Machine-learning estimates, not calculations

Pm-3m YZn(100)/R-3m Sr2NI(0001) interface / ML-predicted r²SCAN+rVV10 (remark: this method failed a lab check: work of separation) / work of separation W_sep 0.57 J m⁻²
P42/nmc ZrO2(100)/P63mc ZnO(11-20) interface / ML-predicted r²SCAN+rVV10 / work of separation W_sep 1.57 J m⁻²
F-43m ScAuSn(100)/P42/mnm TiO2(100) interface / ML-predicted r²SCAN+rVV10 / work of separation W_sep 1.7 J m⁻²
Pm-3m VTc(100)/I4/mcm Ir3Si(001) interface / ML-predicted r²SCAN+rVV10 / work of separation W_sep 6.08 J m⁻²
I4/mcm Co2B(110)/Pm-3m RuAl(100) interface / ML-predicted r²SCAN+rVV10 / work of separation W_sep 4.88 J m⁻²
Fm-3m Pt(100)/Cmce KO(110) interface / ML-predicted r²SCAN+rVV10 (remark: this method failed a lab check: work of separation) / work of separation W_sep 1.16 J m⁻²
Fd-3m NdMg2(100)/Fm-3m Al(100) interface / ML-predicted r²SCAN+rVV10 / work of separation W_sep 2.09 J m⁻²
Fm-3m NiSi2(110) on Fd-3m HfMo2(110) / ML-predicted r²SCAN+rVV10 / work of separation W_sep 4.22 J m⁻²
Cmcm VB(010)/Pm-3m SrTl(110) interface / ML-predicted r²SCAN+rVV10 / work of separation W_sep 2.31 J m⁻²
Im-3m Li(111)/P-3m1 MgAl2C2(0001) interface / ML-predicted r²SCAN+rVV10 (remark: this method failed a lab check: work of separation) / work of separation W_sep 1.01 J m⁻²
P4/nmm PbClF(001)/Cmcm Sr3Sn2O7(100) interface / ML-predicted r²SCAN+rVV10 / work of separation W_sep 0.57 J m⁻²
Fm-3m ZrN(100)/Pm-3m TbMg(110) interface / ML-predicted r²SCAN+rVV10 / work of separation W_sep 1.91 J m⁻²
P6222 TaGe2(10-10)/I4/m Zr5Te4(100) interface / ML-predicted r²SCAN+rVV10 / work of separation W_sep 1.31 J m⁻²
Pa-3 PtAs2(100)/Fm-3m SnF3(100) interface / ML-predicted r²SCAN+rVV10 / work of separation W_sep 0.5 J m⁻²
Fm-3m Rh2P(100)/P-62m SrP(10-10) interface / ML-predicted r²SCAN+rVV10 (remark: this method failed a lab check: work of separation) / work of separation W_sep 3.09 J m⁻²
P6/mmm YCu5(10-10)/Fm-3m Al(100) interface / ML-predicted r²SCAN+rVV10 / work of separation W_sep 2.68 J m⁻²
Pnma CoB(210)/Pm-3m YZn(100) interface / ML-predicted r²SCAN+rVV10 / work of separation W_sep 3.69 J m⁻²
P42/mbc PdSe(001)/P2/c GdTaO4(001) interface / ML-predicted r²SCAN+rVV10 / work of separation W_sep 0.54 J m⁻²
C2/m Ni3Sn4(100)/Pnma LaBO3(100) interface / ML-predicted r²SCAN+rVV10 (remark: this method failed a lab check: work of separation) / work of separation W_sep 1.26 J m⁻²
P63/mmc Ru(0001)/P6/mmm SrPd5(11-21) interface / ML-predicted r²SCAN+rVV10 / work of separation W_sep 3.53 J m⁻²
P-6m2 WC(11-20) on Fm-3m Pt(111) / ML-predicted r²SCAN+rVV10 / work of separation W_sep 5.34 J m⁻²
F-43m AlAs(100) on I-4 Cu2ZnSnS4(001) / ML-predicted r²SCAN+rVV10 / work of separation W_sep 1.96 J m⁻²
Cmcm ScGe2(010)/P63/mmc Mg(10-10) interface / ML-predicted r²SCAN+rVV10 / work of separation W_sep 1.87 J m⁻²
Pnma SrY2O4(001)/Fm-3m Tl2PtCl6(110) interface / ML-predicted r²SCAN+rVV10 / work of separation W_sep 0.66 J m⁻²
Au(001) on Sr-ended SrZrO3(101) (orthorhombic perovskite structure) / ML-predicted r²SCAN+rVV10 (remark: this method failed a lab check: a work of adhesion's change between two substrates) / work of separation W_sep 0.92 J m⁻²
P63/mmc TiSe(10-10)/Fd-3m Ge(111) interface / ML-predicted r²SCAN+rVV10 (remark: this method failed a lab check: work of separation) / work of separation W_sep 1.25 J m⁻²
Pm-3m HoMg(110)/P4/mmm FePt(001) interface / ML-predicted r²SCAN+rVV10 / work of separation W_sep 3.84 J m⁻²
Pm-3m ZrRh3(111)/P-3m1 Sc2C(10-10) interface / ML-predicted r²SCAN+rVV10 / work of separation W_sep 3.01 J m⁻²
Sr(001) deposited on M′-fergusonite-structured YTaO4(−111) / ML-predicted r²SCAN+rVV10 (remark: this method failed a lab check: a work of adhesion's change between two substrates) / work of separation W_sep 0.85 J m⁻²
I-42m NiSi3P4(100) on Fm-3m LaN(100) / ML-predicted r²SCAN+rVV10 / work of separation W_sep 1.6 J m⁻²
P21/c XeF3(10-1)/R-3m Bi2Se3(0001) interface / ML-predicted r²SCAN+rVV10 / work of separation W_sep 0.15 J m⁻²
Fm-3m DyH2(111)/P-3m1 PtS2(0001) interface / ML-predicted r²SCAN+rVV10 (remark: this method failed a lab check: work of separation) / work of separation W_sep 1.95 J m⁻²